Estimated by a model fitted to DFT

formula & space group & system & theory & remark & result \\
\hline
monoclinic Ga$_{2}$O$_{3}$ & - & Ge$_\text{Ga}$-Si$_\text{O}$ associate & ML-DFT-HSE06 & shallow levels aren't counted & transition level above valence band (+5/+3) 1.9 eV \\
alpha-quartz SiO$_{2}$ & - & F$_\text{O}$-Na$_\text{i}$ associate & ML-predicted DFT-HSE06 & shallow levels aren't counted & transition level above valence band (0/-2) 7.59 eV \\
m-HfO$_{2}$ & - & C$_\text{Hf}$-W$_\text{Hf}$ associate & ML-DFT-HSE06 & shallow levels aren't counted & transition level above valence band (-3/-4) 4.96 eV \\
ordered Hf$_{0.5}$Zr$_{0.5}$O$_{2}$ & No. 7 & B$_\text{Zr}$-Si$_\text{Hf}$ associate, an ordered alloy & ML-estimated DFT-HSE06 & shallow levels aren't counted & transition level above valence band (0/-1) 1.23 eV \\
beta-Si$_{3}$N$_{4}$ & No. 176 & C$_\text{Si}$-Ga$_\text{Si}$ associate & ML-estimated DFT-HSE06 & shallow levels aren't counted & transition level above valence band (-1/-3) 4.68 eV \\
wurtzite GaN & No. 186 & As$_\text{Ga}$-Mn$_\text{i}$ associate & surrogate DFT-HSE06 & shallow levels aren't counted & transition level above valence band (+1/0) 2.47 eV \\
C & No. 227 & In$_\text{C}$-S$_\text{C}$ associate & ML-estimated DFT-HSE06 & shallow levels aren't counted & transition level above valence band (+1/0) 3.89 eV \\
4H-SiC & No. 186 & Cl$_\text{Si}$-Pt$_\text{Si}$ associate & ML-DFT-HSE06 & shallow levels aren't counted & transition level above valence band (+1/0) 1.43 eV \\